Estimated by a model fitted to DFT

[estimated r²SCAN+rVV10] trigonal Ni2In3(0001) covered by rhombohedral NiS(11-20): work of separation = 1.6 J/m²
[estimated r²SCAN+rVV10] tetragonal GeO2(110) covered by rhombohedral RbLuO2(10-14): work of separation = 0.9 J/m²
[estimated r²SCAN+rVV10] cubic CsAu(110) covered by monoclinic TaSb2(001) (remark: this method failed a lab check: work of separation): work of separation = 1.2 J/m²
[estimated r²SCAN+rVV10] rhombohedral BaSnF6(11-20) covered by hexagonal MoP(10-10) (remark: this method failed a lab check: work of separation): work of separation = 0.3 J/m²